Estimates, from a fitted model

# ML-estimated melting temperature [K]
hexagonal CoCu2 (#194): 1272
Ti5Si: 1910
TiGa2: 1449
TbHg3Ir3: 1395
tetragonal YbBi (#123): 1537
Nb6Fe16Ge7: 1680
CaTi5: 1517
CsBi2H7: 420
Rb4Te2CCl16: 570
RbSrI3: 840
Rb2LaCl5 (Pnma): 932
RbCl0.93Br0.07 (Fm-3m): 957
NbRh2Sn: 1873
Ce2Ni5Pt: 1492
Co0.03Os0.97: 3157
HoBr0.99O0.01: 1452
trigonal Sr(GaSi)2 (#164): 1156
Al4.5O0.5Co2: 1500
YAu4: 1475
Tl3SbCl6: 562
Ag4Te: 1066
Mg2GaAgS4: 1380
LiPb2 (P63/mmc): 660
Rb2LaBr5: 914
La(GaSb)2: 1182
Sr3Nb2SiO10: 1916
Ta4MnSe8: 1642
EuI3: 841
NbO0.89N0.9Cl0.1: 1957
ZrCuSn: 1610
Ti3Pd: 1516
AlCo2: 1591